Values estimated by a neural network for real and hypothetical materials (not calculations):

amorphous Hf50Ta41Si9 oxide
functional: ML-r2SCAN with HSE06's shift
remark: a learned potential made the glass; this method failed a lab check
predicted optical band gap (Tauc): 4.93 eV